Machine-learning estimates, not calculations

ML-estimated r2SCAN run on SiC, interstitial W [+2], 4H finished: migration enthalpy = 2.54 eV